Surrogate-model predictions

| Compound | Case | Method | Result |
|---|---|---|---|
| GaN | pair made of Mg substituting for Ga and Re substituting for Ga (Mg_Ga–Re_Ga) | ML-DFT-HSE06 | binding energy (Mg_Ga⁻ + Re_Ga²⁺ ⇌ (Mg_Ga-Re_Ga)⁺, > 0 is attractive) 1.02 eV |
| OZn | interstitial Ni diffusion, net charge 0 | ML-estimated DFT-r2SCAN | migration barrier 0.72 eV |
| monoclinic O₂Zr | pair made of Te substituting for O and Ti substituting for Zr (Te_O–Ti_Zr) | ML-DFT-HSE06 | binding energy (Fermi energy at the conduction band edge, > 0 is attractive) 0.83 eV |
| AsGa | pair made of Cl substituting for As and a missing As atom (Cl_As–v_As) | ML-estimated DFT-HSE06 | binding energy (Cl_As²⁺ + v_As⁻ ⇌ (Cl_As-v_As)⁺, > 0 is attractive) 1.13 eV |